La$_{9}$Mg$_{10}$Sc$_{3}$Ag$_{2}$ (Cmmm) by ML-DFT (r2SCAN) → bulk elastic modulus 38 GPa
Co$_{5}$Ge$_{6}$Ir$_{7}$Pt$_{2}$ (Im-3m) by ML-DFT (r2SCAN) → bulk elastic modulus 235 GPa